Estimated by a model fitted to DFT

Formula	Space group	System	Method	Remark	Result
Ge	Fd-3m	Au migration by the interstitial mechanism, diamond-cubic, charge -1	ML-r2SCAN	-	migration barrier 0.57 eV
tetragonal rutile tin dioxide	-	Hf-Ga pair ($\mathrm{Hf_{Sn}}$–$\mathrm{Ga_{O}}$)	ML-estimated HSE06	-	E$_{b}$ for Fermi level at the conduction band minimum (positive means attraction) 0.08 eV
m-zirconia	-	Ti-Ta pair ($\mathrm{Ti_{Zr}}$–$\mathrm{Ta_{Zr}}$)	estimated HSE06	shallow levels aren't counted	acceptor ionization energy (0/-1) 4.75 eV
α-quartz germanium dioxide	P3$_{1}$21	Mg-Fe pair ($\mathrm{Mg_{Ge}}$–$\mathrm{Fe_{Ge}}$)	ML-estimated HSE06	shallow levels aren't counted	(-2/-3) triple acceptor level below the conduction band 0.48 eV
alpha-alumina	-	Co-Si pair ($\mathrm{Co_{i}}$–$\mathrm{Si_{Al}}$)	estimated HSE06	-	E$_{b}$ for $\mathrm{Si_{Al}}^{-1}$ + $\mathrm{Co_{i}}^{-1}$ ⇌ ($\mathrm{Si_{Al}}$-$\mathrm{Co_{i}}$)$^{-2}$ (positive means attraction) 1.89 eV
hafnium oxide (HfO$_{2}$)	Pca2$_{1}$	K-La pair ($\mathrm{K_{i}}$–$\mathrm{La_{Hf}}$)	estimated HSE06	-	E$_{b}$ for neutral pair from neutral constituents (positive means attraction) 5.37 eV
IGZO (InGaZnO$_{4}$)	P2/m	Na-Ge pair ($\mathrm{Na_{In}}$–$\mathrm{Ge_{Zn}}$), ordered arrangement of the alloy atoms	surrogate HSE06	-	E$_{b}$ for $\mathrm{Ge_{Zn}}^{+2}$ + $\mathrm{Na_{In}}^{-1}$ ⇌ ($\mathrm{Ge_{Zn}}$-$\mathrm{Na_{In}}$)$^{+1}$ (positive means attraction) 0.83 eV
ZnTe	F-43m	Mo migration by the interstitial mechanism, zinc-blende, charge +2	estimated HSE06	-	migration barrier 1.11 eV
bulk 2H-molybdenum disulfide	P6$_{3}$/mmc	interstitial Ni diffusion, +2 charge state	ML-estimated r2SCAN	-	migration barrier 0.99 eV
MgO	Fm-3m	Al on Mg's site next to Lu on Mg's site	surrogate HSE06	shallow levels aren't counted	donor ionization energy (+1/0) 0.37 eV
SiC	P63mc	F migration by the vacancy mechanism, 4H, on Si's site, paired with a vacancy of Si, charge -2	estimated r2SCAN	-	migration barrier 5.38 eV
HZO (HfZrO$_{4}$)	Pc	Y-Ge pair ($\mathrm{Y_{Zr}}$–$\mathrm{Ge_{Zr}}$), ordered arrangement of the alloy atoms	ML-predicted HSE06	-	E$_{b}$ for Fermi level at the conduction band minimum (positive means attraction) -0.18 eV